Estimated by a model fitted to DFT

crystal	functional	remark	result
V2MoO8(010) [Cmm2] covered by MoO3(100) [Pnma]	ML-predicted r²SCAN+rVV10	-	separation work 0.51 J m-2
K2UO4(001) [I4/mmm] covered by Y2C(0001) [R-3m]	ML-predicted r²SCAN+rVV10	this method failed a lab check: work of separation	separation work 1.28 J m-2
Ti8C5(01-12) [R-3m] covered by Rh(100) [Fm-3m]	ML-predicted r²SCAN+rVV10	-	separation work 4.75 J m-2
I-42d CuInS2(110) on Fddd Sc2Se3(001)	ML-predicted r²SCAN+rVV10	-	separation work 1.22 J m-2
Pt(111) [Fm-3m] covered by Pr(0001) [P63/mmc]	ML-predicted r²SCAN+rVV10	-	separation work 4.51 J m-2
Im-3m Ta(110) on Pmn21 Ag3PS4(100)	ML-predicted r²SCAN+rVV10	this method failed a lab check: work of separation	separation work 2.94 J m-2
CaF2(111) [Fm-3m] covered by TiH2(112) [I4/mmm]	ML-predicted r²SCAN+rVV10	this method failed a lab check: work of separation	separation work 0.68 J m-2
BN(0001) [P63/mmc] covered by Ga(001) [Cmce]	ML-predicted r²SCAN+rVV10	this method failed a lab check: work of separation	separation work 0.37 J m-2
MoB2(01-12) [R-3m] covered by CoGe(100) [C2/m]	ML-predicted r²SCAN+rVV10	-	separation work 3.71 J m-2
SrMg2N2(0001) [P-3m1] covered by Cs(110) [Im-3m]	ML-predicted r²SCAN+rVV10	this method failed a lab check: work of separation	separation work 0.24 J m-2
I4/mmm SrGa4(101) on Im-3m Mo(110)	ML-predicted r²SCAN+rVV10	-	separation work 3.38 J m-2
SiC(111)B [F-43m] covered by VP(10-10) [P63/mmc]	ML-predicted r²SCAN+rVV10	this method failed a lab check: work of separation	separation work 2.38 J m-2
PtGe(011) [Pnma] covered by ZrRu(110) [Pm-3m]	ML-predicted r²SCAN+rVV10	-	separation work 3.17 J m-2
Ba(110)/Sc-terminated ScB2(11−21)	ML-predicted r²SCAN+rVV10	this method has passed no lab check, and failed one on pairs that react	ideal work of separation (W_sep) 1.15 J m-2
C(111) [Fd-3m] covered by Cr3C(010) [Pnma]	ML-predicted r²SCAN+rVV10	this method failed a lab check: work of separation	separation work 6.88 J m-2
Co(10-11) [P63/mmc] covered by Ta2Si(112) [I4/mcm]	ML-predicted r²SCAN+rVV10	-	separation work 4.53 J m-2